Surrogate-model predictions (not simulated directly):

[ML-r2SCAN] Mn8Ge (I4/mmm): reflectance (450 nm) = 46.2 %
[ML-r2SCANh] CsZr2N3 (P63/mmc): predicted least direct gap = 2.52 eV
[ML-r2SCAN] MgSi9C9 (Amm2): volume = 10.8 Å³/atom
[ML-r2SCAN] RhCu15Mn2MgHf (F-43m): rms Fermi velocity = 3.65 ×10⁵ m/s
[ML-r2SCAN] RhPt3Fe4ScNd7 (F-43m) (remark: 4f moments left out): magnetisation = 0.046 T
[ML-r2SCAN+SOC] Zn3MgO4 (I4/mmm): valence spin splitting = 0.00 meV
[ML-r2SCAN+U] CrAlBi2O6 (P2_1/c): predicted least direct gap = 2.60 eV
[ML-r2SCAN+SOC] RbZrF5 (P21/c): valence spin splitting coefficient α = 0.0000 eV Å